Rough figures, taken from calculations and perturbed at random.

The approximate HSE06 hybrid DFT binding energy (positive if they attract) (between neutral defects) for a vacancy of O next to a vacancy of O in alpha-SnO (P4/nmm) is 0.74 eV.
Using approximate HSE06 hybrid DFT, we find that the binding energy (positive if they attract) (between neutral defects) for the Cd-Cd pair (Cd_Ga–Cd_Ga) in zincblende GaP is 0.31 eV.
System: the Be-H pair (Be_Ga–Hᵢ) in β-Ga₂O₃ (C2/m); functional: approximate HSE06 hybrid DFT; binding energy (positive if they attract) (between neutral defects): 4.05 eV.
Our approximate HSE06 hybrid DFT estimate of the binding energy (positive if they attract) (between neutral defects) for the P-H pair (P_Ge–Hᵢ) in zincblende Si₀.₅Ge₀.₅ (long-range-ordered alloy) is about 1.86 eV.
[approximate HSE06 hybrid DFT] The binding energy (positive if they attract) (between neutral defects) for the B-F pair (B_Si–F_C) in 4H-SiC (P6₃mc) is 4.72 eV.
What does approximate HSE06 hybrid DFT give for the binding energy (positive if they attract) (between neutral defects) of La on Hf's site next to La on Hf's site in HfZrO4 (Pc, an ordered alloy) (remark: the host may rearrange around La_Hf–La_Hf(0); La_Hf–La_Hf can rearrange into a lower defect)? about -0.08 eV.
The approximate HSE06 hybrid DFT data give the binding energy (positive if they attract) (between neutral defects) for the S-F pair (S_O–Fᵢ) in monoclinic HfO₂ (remark: S_O–F_i can rearrange into a lower defect; the host may rearrange around F_i(0); F_i can rearrange into a lower defect) as about 1.72 eV.
Density functional theory with approximate HSE06 hybrid DFT puts the binding energy (positive if they attract) (between neutral defects) for the Hf-Y pair (Hf_Al–Y_Al) in wurtzite AlN at -0.28 eV.
The predicted binding energy (positive if they attract) (between neutral defects) for Sn on In's site next to Te on As's site in CuAu-I ordered InGaAs2 (P-4m2, an ordered alloy), using approximate HSE06 hybrid DFT, is -0.79 eV.
As for Ga on Sn's site next to interstitial H in alpha-SnO (P4/nmm), the binding energy (positive if they attract) (between neutral defects) with approximate HSE06 hybrid DFT comes out at about 2.41 eV.
Our approximate HSE06 hybrid DFT estimate of the binding energy (positive if they attract) (between neutral defects) for the Ca-H pair (Ca_Al–Hᵢ) in alpha-Al₂O₃ is about 5.7 eV.
The predicted binding energy (positive if they attract) (between neutral defects) for the S-Cl pair (S_Si–Clᵢ) in Si-I, using approximate HSE06 hybrid DFT, is 1.8 eV.
The approximate HSE06 hybrid DFT prediction for the binding energy (positive if they attract) (between neutral defects) of the Sb-vacancy pair (Sb_Si–V_Si) in diamond cubic Si (Fd-3m) is 1.93 eV.
When the Al-Li pair (Al_Ga–Li_Zn) in InGaZnO₄ (P2/m, long-range-ordered alloy) is treated with approximate HSE06 hybrid DFT, the binding energy (positive if they attract) (between neutral defects) is -0.2 eV.
Approximate HSE06 hybrid DFT | the Al-Y pair (Al_Ti–Y_Ti) in anatase TiO₂ | binding energy (positive if they attract) (between neutral defects) | 1.07 eV
Here the binding energy (positive if they attract) (between neutral defects) for the P-Ti pair (P_C–Ti_Si) in 4H-SiC (P6₃mc) is given by approximate HSE06 hybrid DFT as 1.13 eV.
[approximate HSE06 hybrid DFT] The binding energy (positive if they attract) (between neutral defects) for the Na-H pair (Na_Zn–Hᵢ) in zincblende ZnS (F-43m) is 3.37 eV.
Result for the S-S pair (S_Ge–S_Ge) in diamond-cubic Ge (Fd-3m), approximate HSE06 hybrid DFT level, binding energy (positive if they attract) (between neutral defects): 1.93 eV.
